# ML estimates (not simulated directly)

| formula | space group | case | method | result |
|---|---|---|---|---|
| C4 Cl2 Hf5 | P$\bar{3}$m1, #164 | - | ML-r²SCAN | bulk elastic modulus 74 GPa |
| Ba2 S4 Zr1 | I4/mmm, #139 | - | ML-r²SCAN | bulk elastic modulus 61 GPa |
| Bi5 Fe3 Hg1 O12 | Im$\bar{3}$m, #229 | - | ML-r²SCAN | bulk elastic modulus 109 GPa |
| Ca2MoRe2O12 | R3 | (3-2-12) surface, from the bulk band edges | ML-r²SCAN | ionisation energy 8.37 eV |